Surrogate-model predictions

Calculations on a film of cubic CdF₂ (110) on pyrochlore-type La₂Zr₂O₇ (110) with ML-predicted r2SCAN+rVV10 yield a W_sep of 1.27 J/m2.
Calculations on a film of cubic RhSi (110) on orthorhombic Nb₅B₆ (010) with ML-predicted r2SCAN+rVV10 yield a W_sep of 4.26 J/m2.
Calculations on a film of cubic Laves phase LuIr₂ (100) on tetragonal CaO₂ (001) with ML-predicted r2SCAN+rVV10 (remark: this method failed a lab check: work of separation) yield a W_sep of 4.21 J/m2.
With ML-predicted r2SCAN+rVV10, we obtain for a film of orthorhombic CoB (210) on orthorhombic Sb₂S₃ (101) (remark: this method failed a lab check: work of separation) a W_sep of 1.38 J/m2.
With ML-predicted r2SCAN+rVV10, we obtain for P21/m TiS3(101) on Fm-3m RbCl(100) a W_sep of 0.21 J/m2.
With ML-predicted r2SCAN+rVV10, we obtain for Fm-3m Pb(100) on P42/mnm TaO2(110) a W_sep of 0.76 J/m2.
Calculations on a film of trigonal HfTe₂ (0001) on orthorhombic Mo₂C (101) with ML-predicted r2SCAN+rVV10 yield a W_sep of 1.64 J/m2.
Calculations on Fd-3m NdPt2(100) on Pm-3m TiTc(100) with ML-predicted r2SCAN+rVV10 yield a W_sep of 4.1 J/m2.
With ML-predicted r2SCAN+rVV10, we obtain for a film of cubic BaO (100) on tetragonal Sr₄P₂O (001) a W_sep of 0.66 J/m2.
Calculations on a film of tetragonal SnO₂ (101) on orthorhombic As₂SO₆ (001) with ML-predicted r2SCAN+rVV10 yield a W_sep of 0.66 J/m2.
Calculations on a film of cubic BaTe (100) on chalcopyrite CuBS₂ (101) with ML-predicted r2SCAN+rVV10 yield a W_sep of 0.94 J/m2.
With ML-predicted r2SCAN+rVV10, we obtain for Fm-3m LaSb(100) on P63/m PrBr3(11-20) (remark: this method failed a lab check: work of separation) a W_sep of 0.34 J/m2.
Calculations on a film of hexagonal Hf (101̄1) on cubic ScPd₃ (100) with ML-predicted r2SCAN+rVV10 yield a W_sep of 4.71 J/m2.
Calculations on a film of GdFeO3-type SrRuO₃ (100) on orthorhombic CaSnO₃ (001) with ML-predicted r2SCAN+rVV10 (remark: this method failed a lab check: work of separation) yield a W_sep of 3.25 J/m2.
Calculations on the interface between W (110) and VC (001) with ML-predicted r2SCAN+rVV10 (remark: this method has passed no lab check, and failed one on pairs that react) yield a W_sep of 4.26 J/m2.
With ML-predicted r2SCAN+rVV10, we obtain for a film of rhombohedral LaSb₅O₁₂ (101̄4) on rhombohedral InBO₃ (101̄4) a W_sep of 0.52 J/m2.